A fitted model's guesses for known or invented materials:

Q: What does ML-r2SCAN+rVV10 with HSE06 band edges give for a Re(0001) contact to 1L-TiS<sub>3</sub> (remark: this method failed a lab check)?
A: The electron barrier is 0.02 eV.

Q: What does ML-r2SCAN+rVV10 with HSE06 band edges give for a Cu<sub>3</sub>Au(111) contact to 1L-SnO (remark: this method failed a lab check)?
A: The electron barrier is 1.48 eV.

Q: What does ML-r2SCAN+rVV10 with HSE06 band edges give for a PdBi<sub>2</sub> contact to 1L-BiOI (remark: this method failed a lab check)?
A: The electron barrier is -0.48 eV.

Task: estimate the ML-r2SCAN+rVV10 with HSE06 band edges result for a TaSe<sub>2</sub> contact to 1L-GaTe (remark: this method failed a lab check).
Answer: electron barrier 1.66 eV